Surrogate-model predictions

Crystal, Symmetry, Case, Theory, Remark, Result
β-Ga2O3, -, nearest-neighbor pair of N replacing an O atom and Mo at a Ga site, ML-HSE06, shallow levels aren't counted, CBM-referenced depth of ε(+4/+2) 3.68 eV
InGaZnO4, P2/m, "Cr interstitial with a single In vacancy as its nearest neighbour, an ordered alloy", estimated HSE06, shallow levels aren't counted, ε(+1/-1) measured down from the conduction band edge 1.11 eV